* InIrO<sub>6</sub>Sc (P321, #150): ML-r²SCAN m<sub>e</sub>* 3.2 m_e
* S<sub>2</sub>TeZn<sub>3</sub> (Cmc2<sub>1</sub>, #36): ML-r²SCAN m<sub>e</sub>* 0.174 m_e